Estimated by a model fitted to DFT

the tetragonal BaTe2(101)/orthorhombic SrH2(100) interface was studied in surrogate r²SCAN+rVV10, where its work of separation equals 0.9 J/m². Within surrogate r²SCAN+rVV10, P-3m1 HfSe2(0001) on F-43m CdTe(110) is found to have a work of separation of 0.2 J/m². Within surrogate r²SCAN+rVV10, Pm-3m LaZn(110) on I4/mmm Hf3Te2(001) is found to have a work of separation of 1.11 J/m². the rhombohedral B13C2(01-12)/L12 ThRh3(111) interface was studied in surrogate r²SCAN+rVV10, where its work of separation equals 4.39 J/m².